ML-r2SCAN+rVV10 predicts that Rb3Ag2InS4 in Pcca has a shear modulus G of 9.7 GPa.
ML-DFT-HSE06 gives CoSb2O4 in I41/amd a high-frequency relative permittivity of 4.43.
ML-DFT-PBEsol predicts that AuRu4 in Im-3m, no. 229 has a formation energy per atom of 0.23 eV atom⁻¹.
ML-r2SCAN with HSE06's shift gives a-Ti0.47Nb0.34Zr0.19O0.868N0.868 (remark: a learned potential made the glass; this method failed a lab check) a predicted optical gap E_opt from Tauc extrapolation of 2.91 eV.
ML-r2SCAN+U gives Lu2MnTiO6 in P21/c (at 300 K) an isotopically pure lattice thermal conductivity of 3.8 W/m-K.
ML-r2SCAN+rVV10 predicts that GeTeS4 in Pbca, no. 61 (calculated at 300 K) has an isotopically pure lattice thermal conductivity of 1.22 W/m-K.
ML-DFT-HSE06 predicts that Pr2CeS5 in Pnma, no. 62 (remark: 4f levels left out) has a predicted band gap Eg of 1.54 eV.
ML-r2SCAN+rVV10, quasi-harmonic to first order predicts that RbNa2Ag in P-4, no. 81 has an αV/3 at 300 K (r2SCAN) of 35.6 ppm/K.